Machine-learning estimates, not calculations

the scheelite-structured barium tungstate (101)/osmium(0001) interface was studied in ML-predicted r2SCAN+rVV10 (remark: this method failed a lab check: a work of adhesion's change between two substrates), where its work of separation equals 0.64 J/m².